Values estimated by a neural network for real and hypothetical materials (not calculations):

[ML-HSE06 + spin-orbit coupling] SiSn (Sn content 12.5%)/InGaP (In content 81.25%) heterojunction, coherently strained to (110)-oriented Si0.5Ge0.5 (remark: this method failed a lab check): barrier height for holes going from Si0.875Sn0.125 to In0.8125Ga0.1875P = 0.32 eV